zinc gallate (111) (Fd-3m) contacted by magnesium (10-10) (P63/mmc)
functional: ML-r²SCAN+rVV10 with HSE06 band edges
remark: this method failed a lab check
ΦBn: 0.05 eV

calcium molybdate (101) (I41/a) contacted by iron palladium (100) (P4/mmm)
functional: ML-r²SCAN+rVV10 with HSE06 band edges
remark: this method failed a lab check
ΦBn: 0.57 eV